A fitted model's guesses (not simulated directly).

Task: estimate the ML-r2SCAN+D3 result for amorphous arsenic-antimony-tellurium-selenium (32 at.% As, 31 at.% Sb, 17 at.% Te and 20 at.% Se) (remark: a learned potential made the glass).
Answer: estimated gap without tail states 1.1 eV

Q: What does ML-r2SCAN meta-GGA give for amorphous Sr47As36Y17 oxynitride with 20% N (remark: a learned potential made the glass)?
A: The estimated gap with tail states is 2.9 eV.

Task: estimate the ML-HSE06 hybrid DFT result for amorphous germanium-arsenic-tellurium-selenium-sulfur (11 at.% Ge, 10 at.% As, 25 at.% Te, 37 at.% Se and 17 at.% S) (remark: a learned potential made the glass).
Answer: estimated gap without tail states 1.9 eV

Task: estimate the ML-HSE06 hybrid DFT result for a-Si23.3Al9.1Ti2.4O65.2 (remark: a learned potential made the glass).
Answer: estimated gap with tail states 4.7 eV